Surrogate-model predictions

ZrO2 (space group P42/nmc), interstitially diffusing Co, q = +1, tetragonal; ML-estimated HSE06; migration barrier 1.99 eV
monoclinic HfO2, nearest-neighbour pair of a single F interstitial and interstitial C; ML-estimated HSE06; association energy for C_i(+2) + F_i(-1) → C_i–F_i(+1) 1.48 eV